{"compound": "MgAg", "space_group": "Pmma", "method": "ML-r2SCAN", "Im ε_inter at ħω = 5 eV": 1.97}
{"compound": "La3Ag2Ga4Al2", "space_group": "P-3m1", "method": "ML-r2SCAN", "Im ε_inter at ħω = 5 eV": 8.24}
{"compound": "Sr5In4", "space_group": "C2/m", "method": "ML-r2SCAN", "Im ε_inter at ħω = 5 eV": 4.09}
{"compound": "LaTaSn3", "space_group": "P63/mmc", "method": "ML-r2SCAN", "Im ε_inter at ħω = 5 eV": 10.6}
{"compound": "Sr2NaSe3", "space_group": "Cmcm", "method": "ML-r2SCAN+rVV10", "Im ε_inter at ħω = 5 eV": 4.40}
{"compound": "TaRhSn2", "space_group": "I-4m2", "method": "ML-r2SCAN", "Im ε_inter at ħω = 5 eV": 12.8}
{"compound": "Ni8P", "space_group": "I4/mmm", "method": "ML-r2SCAN", "Im ε_inter at ħω = 5 eV": 6.05}
{"compound": "Y2Pt4GaAl3", "space_group": "P-4m2", "method": "ML-r2SCAN", "Im ε_inter at ħω = 5 eV": 7.50}
{"compound": "Pr4CHf5", "space_group": "C2/m", "method": "ML-r2SCAN+rVV10", "Im ε_inter at ħω = 5 eV": 6.65}
{"compound": "Hf4Mn3Cu", "space_group": "Pmmm", "method": "ML-r2SCAN", "Im ε_inter at ħω = 5 eV": 10.2}
{"compound": "Ti2SnMo2Rh5", "space_group": "Fmmm", "method": "ML-r2SCAN", "Im ε_inter at ħω = 5 eV": 10.6}
{"compound": "Pt6Ni5", "space_group": "Immm", "method": "ML-r2SCAN", "Im ε_inter at ħω = 5 eV": 5.18}